Estimates, from a fitted model

Columns: ML-estimated electronic permittivity; ML-estimated average atomic volume [Å³]
CoYb2O4 = 4.2, 12.6
K0.5Na0.5I = 2.9, 39
MoO(As2O7) [C2/m] = 3.9, 13.0
NaFeAgS4Si = 5.1, 21
ZnRb9KSb4 = 5.6, 44
MoCuBa2O6 = 5.1, 13.3
BiYbO3 = 5.0, 14.5
LiCuH3 = 6.2, 7.9
Pb2TiO4 = 5.3, 16.2
B0.81Au0.19N = 4.9, 10.4
Fe2Ge3O8 = 3.6, 10.8
ordered Ba0.375Sr0.625Te = 5.4, 39
Co0.15Cu0.85Cr2O4 = 6.1, 10.1
Al0.28In0.008Ga0.032B0.68N = 4.1, 8.6
Y1.6La0.4CdS4 = 5.5, 25
MnBi0.2Sb1.8Te4 = 30, 30
Se0.42Te0.58 = 17, 30
Ca2NCl = 4.0, 19.1
ZnMnSc2O6 = 5.1, 10.4
LiClO3 = 2.5, 12.7
AgAlMgSb2 = 14, 25
V2NdYbO8 = 3.8, 13.8
Hf3P2O3 = 9, 14.8
TlCl3 = 3.6, 29
Bi0.37Y0.63VO4 = 4.7, 13.5
Hg0.92Mn0.08Cr2S4 = 8, 19.1
Lu3Sb5O12 = 4.3, 15.8
AsH3 [P213] = 3.4, 14.7
NiCs2O2 = 3.1, 27
Bi0.27Sm0.73VO4 = 4.5, 14.0
PdNi2O4 = 5.8, 10.3
Be0.98Mg0.02Te = 6.7, 22